Learned estimates of DFT results

We ran ML-DFT-r2SCAN on CsO2Yb (No. 166) (at 300 kelvin) and found that its four phonon percent of heat carrying phonons scattering is 12.7.

We ran ML-DFT-r2SCAN on CaO6RuSrY (No. 7) (at 300 kelvin) and found that its four phonon percent of heat carrying phonons scattering is 10.2.

We ran ML-DFT-r2SCAN on Cd2S3Zn (No. 9) (at 300 kelvin) and found that its four phonon percent of heat carrying phonons scattering is 21.1.

We ran ML-DFT-r2SCAN on potassium plumbite (K2PbO2) (No. 15) (at 300 kelvin) and found that its four phonon percent of heat carrying phonons scattering is 10.9.

We ran ML-DFT-r2SCAN on diyttrium dioxide sulfide (Y2O2S) (No. 164) (at 300 kelvin) and found that its four phonon percent of heat carrying phonons scattering is 3.51.

When Bi4O12UW (No. 119) (at 300 kelvin) is calculated with ML-r²SCAN+rVV10, the four phonon percent of heat carrying phonons scattering is 15.7.

When Cs2O12Pd4Zn3 (No. 15) (at 300 kelvin) is calculated with ML-DFT-r2SCAN, the four phonon percent of heat carrying phonons scattering is 8.0.

When Be4C2NSc (No. 160) (at 300 kelvin) is calculated with ML-DFT-r2SCAN, the four phonon percent of heat carrying phonons scattering is 5.28.

We ran ML-r²SCAN+U on AcCoO6Te (No. 149) (at 300 kelvin) and found that its four phonon percent of heat carrying phonons scattering is 4.63.

When Sc4SnGeO10 (P-6m2) (at 300 K) is calculated with ML-DFT-r2SCAN, the four phonon percent of heat carrying phonons scattering is 7.6.

We ran ML-DFT-r2SCAN on BiBrS2Zn (No. 12) (at 300 kelvin) and found that its four phonon percent of heat carrying phonons scattering is 15.6.

When distrontium silicate (Sr2SiO4) (No. 70) (at 300 kelvin) is calculated with ML-DFT-r2SCAN, the four phonon percent of heat carrying phonons scattering is 7.1.

We ran ML-r²SCAN+rVV10 on gadolinium oxide bromide (GdOBr) (No. 129) (at 300 kelvin) and found that its four phonon percent of heat carrying phonons scattering is 11.4.

When LiAuCl3 (I4/mmm) (at 300 K) is calculated with ML-r²SCAN+rVV10, the four phonon percent of heat carrying phonons scattering is 18.4.

We ran ML-DFT-r2SCAN on BaTiTeS6 (P-31c) (at 300 K) and found that its four phonon percent of heat carrying phonons scattering is 8.9.

We ran ML-r²SCAN+rVV10 on S8Sc4Si (No. 216) (at 300 kelvin) and found that its four phonon percent of heat carrying phonons scattering is 4.27.

When Gd2NiTiO6 (P21/c) (at 300 K) is calculated with ML-DFT-r2SCAN, the four phonon percent of heat carrying phonons scattering is 5.8.

When Cl3CsNa (No. 139) (at 300 kelvin) is calculated with ML-r²SCAN+rVV10, the four phonon percent of heat carrying phonons scattering is 18.0.

When PuTiCdO6 (I-42d) (at 300 K) is calculated with ML-DFT-r2SCAN, the four phonon percent of heat carrying phonons scattering is 9.2.

When olivine-type sodium tetrachlorozincate (at 300 kelvin) is calculated with ML-DFT-r2SCAN, the four phonon percent of heat carrying phonons scattering is 15.4.

When KLiS (No. 62) (at 300 kelvin) is calculated with ML-DFT-r2SCAN, the four phonon percent of heat carrying phonons scattering is 12.9.

When CsMgSb (P4/nmm) (at 300 K) is calculated with ML-r²SCAN+rVV10, the four phonon percent of heat carrying phonons scattering is 10.1.

We ran ML-DFT-r2SCAN on FO4TbW (No. 14) (at 300 kelvin) and found that its four phonon percent of heat carrying phonons scattering is 11.7.

We ran ML-DFT-r2SCAN on Ca3N3V (No. 63) (at 300 kelvin) and found that its four phonon percent of heat carrying phonons scattering is 7.3.